Estimates for ideal, clean interfaces

ML-r2SCAN+rVV10 gives orthorhombic YGe (010) deposited on cubic CdS (110) (remark: this method failed a lab check: work of separation) a work of separation (WoS) of 1.4 J m⁻². ML-r2SCAN+rVV10 predicts that R-3m CuAlO2(01-12) on F-43m ZnTe(110) has a work of separation (WoS) of 0.56 J m⁻². ML-r2SCAN+rVV10 gives I4/mmm Na4OI2(001) on I-42m Cu2CdSnTe4(001) a work of separation (WoS) of 0.28 J m⁻². ML-r2SCAN+rVV10 predicts that P6/mmm LaZn5(0001) on P-31m Ta2N(0001) has a work of separation (WoS) of 4.43 J m⁻². ML-r2SCAN+rVV10 gives tetragonal CoPt (001) deposited on cubic Ca (100) a work of separation (WoS) of 3.21 J m⁻². ML-r2SCAN+rVV10 gives TiN (001) on Sr-ended SrSnO<sub>3</sub> (010) (remark: this method failed a lab check: a work of adhesion's change between two substrates) an interfacial cleavage energy of 1.17 J m⁻². ML-r2SCAN+rVV10 predicts that monoclinic AlNbO<sub>4</sub> (001) deposited on hexagonal MoS<sub>2</sub> (0001) has a work of separation (WoS) of 0.35 J m⁻². ML-r2SCAN+rVV10 gives cubic ErSb (100) deposited on orthorhombic ZrGe<sub>2</sub> (010) a work of separation (WoS) of 1.69 J m⁻². ML-r2SCAN+rVV10 predicts that orthorhombic DyCl<sub>3</sub> (021) deposited on monoclinic PbTi<sub>3</sub>O<sub>7</sub> (001) has a work of separation (WoS) of 0.31 J m⁻². ML-r2SCAN+rVV10 predicts that Al<sub>3</sub>Sc (111) on BaF<sub>2</sub> (110) (remark: this method failed a lab check: a work of adhesion's change between two substrates) has an interfacial cleavage energy of 0.57 J m⁻². ML-r2SCAN+rVV10 gives hexagonal MnSb (10-10) deposited on cubic RhSi (110) a work of separation (WoS) of 1.85 J m⁻². ML-r2SCAN+rVV10 gives monoclinic Hf<sub>2</sub>Te (001) deposited on cubic BaF<sub>2</sub> (111) (remark: this method failed a lab check: work of separation) a work of separation (WoS) of 0.64 J m⁻². ML-r2SCAN+rVV10 gives cubic MgTe<sub>2</sub> (110) deposited on cubic InP (110) a work of separation (WoS) of 0.64 J m⁻². ML-r2SCAN+rVV10 gives tetragonal Fe<sub>2</sub>B (001) deposited on orthorhombic Y<sub>3</sub>Ge<sub>5</sub> (011) a work of separation (WoS) of 3.05 J m⁻². ML-r2SCAN+rVV10 gives cubic PrB<sub>6</sub> (111) deposited on hexagonal PbI<sub>2</sub> (0001) [4H polytype] (remark: this method failed a lab check: work of separation) a work of separation (WoS) of 0.27 J m⁻². ML-r2SCAN+rVV10 predicts that cubic Ge (110) deposited on rhombohedral Ba<sub>3</sub>As<sub>2</sub>O<sub>8</sub> (0001) has a work of separation (WoS) of 0.28 J m⁻². ML-r2SCAN+rVV10 predicts that Rh (001) on LaAlO<sub>3</sub> (10−14) (remark: this method failed a lab check: a work of adhesion's change between two substrates) has an interfacial cleavage energy of 1.71 J m⁻². ML-r2SCAN+rVV10 gives orthorhombic Pb<sub>2</sub>OClF (010) deposited on cubic LiCl (100) a work of separation (WoS) of 0.2 J m⁻². ML-r2SCAN+rVV10 gives P63/mmc Ti2AlC(0001) on I4/mmm BaO2(110) (remark: this method failed a lab check: work of separation) a work of separation (WoS) of 6.37 J m⁻². ML-r2SCAN+rVV10 predicts that P63/mmc Ho(0001) on R-3m Sr3V2O8(0001) (remark: this method failed a lab check: work of separation) has a work of separation (WoS) of 1.32 J m⁻². ML-r2SCAN+rVV10 gives cubic AcH<sub>2</sub> (110) deposited on rhombohedral Al<sub>2</sub>O<sub>3</sub> (0001) (remark: this method failed a lab check: work of separation) a work of separation (WoS) of 1.92 J m⁻². ML-r2SCAN+rVV10 gives P-43m Cu3NbS4(110) on Pa-3 SrN2O6(110) a work of separation (WoS) of 0.7 J m⁻². ML-r2SCAN+rVV10 gives P42/mnm IrO2(100) on Pm-3m SrMnO3(110) (remark: this method failed a lab check: work of separation) a work of separation (WoS) of 2.93 J m⁻². ML-r2SCAN+rVV10 predicts that orthorhombic GdAlO<sub>3</sub> (001) deposited on hexagonal Sc<sub>2</sub>O<sub>2</sub>S (0001) has a work of separation (WoS) of 1.48 J m⁻². ML-r2SCAN+rVV10 predicts that hexagonal Nb<sub>5</sub>N<sub>6</sub> (0001) deposited on cubic Li<sub>2</sub>Te (111) (remark: this method failed a lab check: work of separation) has a work of separation (WoS) of 1.74 J m⁻². ML-r2SCAN+rVV10 predicts that rhombohedral InSe (0001) deposited on cubic BN (111)B has a work of separation (WoS) of 0.45 J m⁻². ML-r2SCAN+rVV10 gives tetragonal TaRu (101) deposited on hexagonal BaAg<sub>5</sub> (10-10) a work of separation (WoS) of 2.67 J m⁻². ML-r2SCAN+rVV10 predicts that tetragonal TaAs (101) deposited on cubic GaSb (110) (remark: this method failed a lab check: work of separation) has a work of separation (WoS) of 1.67 J m⁻². ML-r2SCAN+rVV10 predicts that Pm-3m SmRh(100) on Fm-3m Cu(111) has a work of separation (WoS) of 3.41 J m⁻². ML-r2SCAN+rVV10 predicts that P63/mmc MnAs(10-10) on Pm-3m TbHg(100) has a work of separation (WoS) of 2.88 J m⁻². ML-r2SCAN+rVV10 gives cubic PaN (100) deposited on hexagonal YCu<sub>5</sub> (0001) a work of separation (WoS) of 2.17 J m⁻². ML-r2SCAN+rVV10 gives cubic NaCl (110) deposited on cubic GaAs (110) a work of separation (WoS) of 0.65 J m⁻².